Output of a DFT surrogate for possibly hypothetical materials (not simulated directly).

ML-r²SCAN run on LiCa7Sb3O3 (P2_1) finished: bulk modulus B = 50.8 GPa
ML-DD-r2SCANH run on N2S3O (Cc) finished: predicted band gap = 4.22 eV
ML-r²SCAN run on TiV2Mn2Co (P-3m1) finished: plasma energy = 3.39 eV
ML-r²SCAN run on AgZn5In6 (P2/m) finished: predicted band gap = 0.00 eV
ML-HSE06 + SOC run on GaSb0.5625P0.4375/Ga0.375In0.625As interface (substrate: InP(001)) (remark: this method failed a lab check) finished: valence band discontinuity ΔE_v (positive if higher in GaP0.4375Sb0.5625) = 0.30 eV
ML-r²SCAN run on amorphous Al2O3 covered by Lu3N (remark: a learned potential made the glass; this method failed a lab check) finished: Φ_m,eff = 3.41 eV
ML-r²SCAN run on Cs2Y3ThW4O19 (Amm2) (remark: without LO-TO splitting) finished: highest phonon wavenumber at q = 0 (without LO–TO splitting) = 911 1/cm
ML-HSE06 + SOC run on Al0.875Ga0.125As0.75P0.25/ZnTe0.5625S0.4375 interface (substrate: AlAs(001)) (remark: this method failed a lab check) finished: valence band discontinuity ΔE_v (positive if higher in Al0.875Ga0.125As0.75P0.25) = -0.21 eV
an ML model of a dielectric-dependent hybrid + SOC run on β-Al0.25Ga1.75O3/β-Al0.5In0.5GaO3 on β-Al0.5In0.5GaO3(001) (remark: this method failed a lab check) finished: valence band discontinuity ΔE_v (positive if higher in β-Al0.25Ga1.75O3) = -0.11 eV
ML-TASK run on indium selenoiodide (R3m) finished: predicted band gap = 2.05 eV
ML-r²SCAN run on C11H14N2O4S (P2_1) finished: ε_elec from r2SCAN = 2.69
ML-r2SCAN+rVV10 with HSE06 band edges run on GeAsSe(001) contacted by V2AlC(0001), coincidence cell 2 (remark: this method failed a lab check) finished: n-SBH = 1.27 eV
ML-r²SCAN run on SnO(SO4) (P4/n), (001)-oriented surface finished: E_vac − E_VBM = 9.15 eV
ML-r2SCAN with HSE06 band edges run on C49-TiSi2/AlN(000-1) metal-semiconductor junction (remark: this method failed a lab check) finished: n-SBH = 2.27 eV
ML-r²SCAN run on NaLa(CO3)2 (130) (Pmc2_1), from the bulk band edges finished: E_vac − E_VBM = 6.23 eV
ML-r2SCAN with HSE06's shift run on amorphous hafnium niobium yttrium lanthanum oxide (Hf0.41Nb0.26Y0.2La0.13O1.965) (remark: a learned potential made the glass; this method failed a lab check) finished: predicted Tauc band gap = 4.55 eV
ML-r2SCAN+rVV10 run on P42/mnm Bi2MgO6(100) on Fm-3m SrSe(100) (remark: this method failed a lab check) finished: interface separation energy = 1.32 J m⁻²
ML-r²SCAN run on amorphous lanthanum yttrium hafnium silicon oxide (La0.52Y0.2Hf0.18Si0.1O1.64) (remark: a learned potential made the glass) finished: static dielectric constant = 21.3
ML-DD-RSH-CAM run on KCu4AsS4 (P2_1), P dopant on a S site (P_{S}) (remark: further charges may be stable) finished: (−/0) level relative to the valence band maximum = 0.83 eV
ML-r²SCAN run on Au3In/InP(001) metal-semiconductor junction finished: γ_int = 0.40 J m⁻²
ML-r2SCAN+rVV10 run on In3SbS4 (C222_1) finished: mean κ_lat at 300 K with no phonon–isotope scattering (r2SCAN phonon BTE) = 0.76 W/m·K
ML-HSE06 + SOC run on Si0.8125Ge0.0625Sn0.125/Si0.8125Ge0.09375Sn0.09375 interface (substrate: Si0.72Ge0.28(001)) (remark: this method failed a lab check) finished: valence band discontinuity ΔE_v (positive if higher in Si0.8125Ge0.0625Sn0.125) = 0.08 eV
ML-r2SCAN, quasi-harmonic to first order run on CoTi4N3 (P63/mmc) finished: α_V/3 at 300 K (r2SCAN) = 7.5 ×10⁻⁶ K⁻¹
ML-r2SCAN with HSE06 band edges run on Ga3O3N (R-3m), Sm dopant on a Ga site (Sm_{Ga}) (remark: further charges may be stable; 4f levels left out) finished: (0/+) level relative to the valence band maximum = 0.80 eV
an ML model of a dielectric-dependent hybrid + SOC run on Ca0.5Pb0.5ZrO3/BiIn0.5Y0.5O3 on KTaO3(001) (remark: this method failed a lab check) finished: valence band discontinuity ΔE_v (positive if higher in Ca0.5Pb0.5ZrO3) = 0.11 eV
ML-r2SCAN with HSE06 band edges run on Mg2HfO4 (C2/m), Dy dopant on a Mg site (Dy_{Mg}) (remark: further charges may be stable; 4f levels left out) finished: (0/+) level relative to the valence band maximum = 4.87 eV
ML-r2SCAN+rVV10 run on amorphous aluminum silicon hafnium niobium oxide (Al0.61Si0.15Hf0.15Nb0.09O1.74) (remark: a learned potential made the glass) finished: elastic modulus (E) = 132 GPa
ML-r²SCAN run on zirconium pyroarsenate (010) (Pnnm) finished: E_vac − E_VBM = 8.79 eV
ML-r2SCAN with HSE06's shift run on amorphous Sn26Li74 (remark: a learned potential made the glass; this method failed a lab check) finished: predicted Tauc band gap = 1.91 eV
an ML model of the study of a defect (r2SCAN+rVV10, against HSE06's band edges) run on Hg2CdTe2Se (Cmc2_1), Ti at an interstitial site (Ti_{i}) (remark: further charges may be stable) finished: defect formation energy at mid-gap under the most favorable growth conditions = 1.30 eV
ML-r²SCAN run on BaIn2Ga4 (Immm) finished: G = 26.7 GPa
ML-r²SCAN run on MgBiO3 (01-2) (P-1) finished: γ_surf = 0.79 J m⁻²